Estimates for ideal, clean interfaces

RuAl (100)/NaHF2 (11-20)
functional: ML-predicted r2SCAN+rVV10
remark: this method failed a lab check: work of separation
work of separation: 0.9 J/m²